Machine-learning estimates for real and hypothetical materials (not simulated directly).

When Ti<sub>4</sub>AgTe<sub>4</sub>Pt<sub>3</sub> [P-1] is calculated with ML-r2SCAN, the Drude plasma energy ħΩ_p is 1.43 eV.